Estimated by a model fitted to DFT

Task: estimate the ML-predicted HSE06 result for Ta on Hf's site next to W on Hf's site in HfO2 (space group Pca21) (remark: shallow levels aren't counted).
Answer: -5/-7 level, VBM-referenced 5.76 eV